Machine-learning estimates, not calculations

Calculations on the Ti_{Si}–In_{Zr} pair in zircon (ZrSiO4) with surrogate hybrid DFT (HSE06) yield a binding energy (positive if they attract) (In_Zr(-1) + Ti_Si(0) → In_Zr–Ti_Si(-1)) of 0.14 eV.
With surrogate DFT (r2SCAN), we obtain for interstitial gallium diffusion in fluorite-type calcium fluoride in Fm-3m, #225 (+1 charge state) a migration barrier of 1.19 eV.
Calculations on the W_{Zr}–N_{O} pair in ordered Hf0.5Zr0.5O2 in Pc, #7 (an ordered alloy) with surrogate hybrid DFT (HSE06) yield a binding energy (positive if they attract) (N_O(-1) + W_Zr(-3) → N_O–W_Zr(-4)) of -0.3 eV.
Calculations on Na on Hf's site next to Ta on Hf's site in HfO2 in Pca21 with surrogate hybrid DFT (HSE06) yield a binding energy (positive if they attract) (Na_Hf(-3) + Ta_Hf(+1) → Na_Hf–Ta_Hf(-2)) of 0.77 eV.
With ML-DFT (r2SCAN), we obtain for Br migration by the interstitial mechanism in WSe2 in P63/mmc (bulk 2H, charge +1) a migration barrier of 1.25 eV.
With ML-predicted hybrid DFT (HSE06), we obtain for Sn on C's site next to interstitial Ni in 4H-SiC in P63mc a binding energy (positive if they attract) (between neutral defects) of 0.41 eV.
With ML-predicted hybrid DFT (HSE06), we obtain for the Zn_{Al}–Lu_{Al} pair in 2H-aluminum nitride a binding energy (positive if they attract) (between neutral defects) of 0.14 eV.
Calculations on Va_{In}-mediated Ta_{In} diffusion in bixbyite indium oxide in Ia-3, #206 (-2 charge state) with estimated DFT (r2SCAN) yield a migration barrier of 2.87 eV.
With ML-estimated DFT (r2SCAN), we obtain for Va_{Ta}-mediated Cd_{Ta} diffusion in bcc tantalum in Im-3m, #229 a migration barrier of 1.05 eV.
With ML-predicted hybrid DFT (HSE06), we obtain for the C_{i}–Te_{S} pair in 2H-molybdenum disulfide (remark: shallow levels aren't counted) a transition level above valence band (+2/+1) of 0.47 eV.
Calculations on Al on In's site next to As on In's site in zinc-blende InP in F-43m with ML-estimated hybrid DFT (HSE06) yield a binding energy (positive if they attract) (Fermi level at the valence band's top) of -0.02 eV.
With estimated hybrid DFT (HSE06), we obtain for interstitial vanadium neighboring a substitutional silicon impurity at the gallium site in wurtzite gallium nitride a binding energy (positive if they attract) (Si_Ga(+1) + vanadium_i(0) + e⁻ → Si_Ga–vanadium_i(0)) of 0.29 eV.
With ML-estimated hybrid DFT (HSE06), we obtain for the Ta_{Sr}–Re_{Ti} pair in antiferrodistortive strontium titanate a binding energy (positive if they attract) (Re_Ti(0) + Ta_Sr(+1) → Re_Ti–Ta_Sr(+1)) of 0.21 eV.
Calculations on Na on In's site next to interstitial C in CuAu-I ordered InGaAs2 in P-4m2 (an ordered alloy) with ML-hybrid DFT (HSE06) yield a binding energy (positive if they attract) (between neutral defects) of 2.2 eV.
With estimated hybrid DFT (HSE06), we obtain for the Be_{C}–Ag_{C} pair in diamond (carbon) a binding energy (positive if they attract) (between neutral defects) of 6.77 eV.
With ML-hybrid DFT (HSE06), we obtain for As on Si's site next to interstitial Fe in diamond cubic Si in Fd-3m a binding energy (positive if they attract) (As_Si(+1) + Fe_i(0) → As_Si–Fe_i(+1)) of -0.01 eV.
Calculations on N on Ge's site next to P on Ge's site in diamond-cubic Ge in Fd-3m with surrogate hybrid DFT (HSE06) yield a binding energy (positive if they attract) (Fermi level at mid-gap) of 1.1 eV.
Calculations on the Mg_{Zn}–La_{Ga} pair in InGaZnO4 (IGZO) in P2/m, #10 (an ordered alloy) with ML-predicted hybrid DFT (HSE06) yield a binding energy (positive if they attract) (between neutral defects) of 0.03 eV.
With ML-hybrid DFT (HSE06), we obtain for the Ti_{Zr}–Ta_{Zr} pair in monoclinic zirconia (remark: shallow levels aren't counted) a transition level above valence band (0/-1) of 4.75 eV.
Calculations on interstitial vanadium neighboring a vacant nitrogen site in cubic boron nitride with ML-estimated hybrid DFT (HSE06) yield a binding energy (positive if they attract) (v_N(0) + vanadium_i(0) → v_N–vanadium_i(0)) of 5.17 eV.
With ML-predicted hybrid DFT (HSE06), we obtain for the Li_{i}–Ti_{Zn} pair in wurtzite zinc oxide a binding energy (positive if they attract) (Ti_Zn(+1) + Li_i(+1) + e⁻ → Ti_Zn–Li_i(+1)) of -0.36 eV.
Calculations on I migration by the interstitial mechanism in YOF in R-3m (rhombohedral, charge +3) with estimated DFT (r2SCAN) yield a migration barrier of 1.84 eV.
With ML-predicted hybrid DFT (HSE06), we obtain for the K_{i}–Cl_{i} pair in monoclinic gallium oxide (remark: shallow levels aren't counted) a transition level above valence band (+2/+1) of 2.42 eV.
Calculations on interstitial molybdenum diffusion in garnet YAG in Ia-3d, #230 (+3 charge state) with ML-DFT (r2SCAN) yield a migration barrier of 1.42 eV.